Estimates for ideal, clean interfaces

ML-estimated r2SCAN+rVV10 gives P6/mmm ZrB2(11-20) on Pm-3m PdCu3(100) a work of separation W<sub>sep</sub> of 4.06 J/m2. ML-estimated r2SCAN+rVV10 predicts that LaPb<sub>3</sub>(110) on Sr<sub>2</sub>Ta<sub>2</sub>O<sub>7</sub>(010) (remark: this method failed a lab check: work of separation) has a work of separation W<sub>sep</sub> of 0.92 J/m2. ML-estimated r2SCAN+rVV10 gives Os(0001) on TiSi<sub>2</sub>(010) (Fddd) a work of separation W<sub>sep</sub> of 4.94 J/m2. ML-estimated r2SCAN+rVV10 predicts that BaZnOS(010) on Cu<sub>2</sub>CdGeTe<sub>4</sub>(001) has a work of separation W<sub>sep</sub> of 0.55 J/m2. ML-estimated r2SCAN+rVV10 predicts that bcc W(100) on TaB(001) has a work of separation W<sub>sep</sub> of 6.12 J/m2. ML-estimated r2SCAN+rVV10 gives MoGe<sub>2</sub>(101) on ZrTe(10-11) a work of separation W<sub>sep</sub> of 2.59 J/m2. ML-estimated r2SCAN+rVV10 gives LaZn<sub>5</sub>(10-10) on SrZn<sub>2</sub>P<sub>2</sub>(0001) (remark: this method failed a lab check: work of separation) a work of separation W<sub>sep</sub> of 1.65 J/m2. ML-estimated r2SCAN+rVV10 predicts that ZrRh<sub>3</sub>(110) on Sb<sub>2</sub>Te(0001) has a work of separation W<sub>sep</sub> of 2.87 J/m2. ML-estimated r2SCAN+rVV10 gives F-43m BeTe(110) on Pm-3m KMgF3(110) a work of separation W<sub>sep</sub> of 1.08 J/m2. ML-estimated r2SCAN+rVV10 predicts that CuAl<sub>2</sub>(101) on PtAl(100) has a work of separation W<sub>sep</sub> of 2.88 J/m2. ML-estimated r2SCAN+rVV10 gives Nb<sub>21</sub>S<sub>8</sub>(100) on Ni(100) a work of separation W<sub>sep</sub> of 3.98 J/m2. ML-estimated r2SCAN+rVV10 gives ZrSi<sub>2</sub>(001) on PtCoO<sub>2</sub>(0001) a work of separation W<sub>sep</sub> of 6.06 J/m2. ML-estimated r2SCAN+rVV10 predicts that Mo<sub>3</sub>Ge(110) on Cs<sub>2</sub>SnCl<sub>6</sub>(110) (remark: this method failed a lab check: work of separation) has a work of separation W<sub>sep</sub> of 1.41 J/m2. ML-estimated r2SCAN+rVV10 predicts that HoTe(100) on LiAlGe(110) (remark: this method failed a lab check: work of separation) has a work of separation W<sub>sep</sub> of 0.95 J/m2. ML-estimated r2SCAN+rVV10 predicts that CoAl(110)/Na<sub>2</sub>O(111) (antifluorite type) (remark: this method failed a lab check: a work of adhesion's change between two substrates) has a work of separation W<sub>sep</sub> of 0.6 J/m2. ML-estimated r2SCAN+rVV10 predicts that Fd-3m Mg2GeO4(110) on P-4m2 HgCdTe2(100) [zincblende (110)] has a work of separation W<sub>sep</sub> of 0.56 J/m2. ML-estimated r2SCAN+rVV10 gives CrB(111) on AuSn<sub>4</sub>(001) a work of separation W<sub>sep</sub> of 1.64 J/m2. ML-estimated r2SCAN+rVV10 gives TaN(11-20) (P-62m) on Cu<sub>2</sub>SnTe<sub>3</sub>(010) a work of separation W<sub>sep</sub> of 0.69 J/m2. ML-estimated r2SCAN+rVV10 predicts that NaHF<sub>2</sub>(01-12) on In<sub>4</sub>Se<sub>3</sub>(010) has a work of separation W<sub>sep</sub> of 0.18 J/m2. ML-estimated r2SCAN+rVV10 gives TlBiTe<sub>2</sub>(0001) on Th<sub>2</sub>N<sub>2</sub>Te(103) a work of separation W<sub>sep</sub> of 0.34 J/m2. ML-estimated r2SCAN+rVV10 gives BaMg<sub>2</sub>Sb<sub>2</sub>(0001) on SrIn<sub>2</sub>P<sub>2</sub>(0001) a work of separation W<sub>sep</sub> of 1.04 J/m2. ML-estimated r2SCAN+rVV10 gives NbB<sub>2</sub>(0001) on RuAl(111) a work of separation W<sub>sep</sub> of 5.23 J/m2. ML-estimated r2SCAN+rVV10 gives KErTe<sub>2</sub>(10-14) on GdScO<sub>3</sub>(100) a work of separation W<sub>sep</sub> of 0.86 J/m2. ML-estimated r2SCAN+rVV10 predicts that Fm-3m NiO(100) on Cmce KO(010) has a work of separation W<sub>sep</sub> of 0.54 J/m2.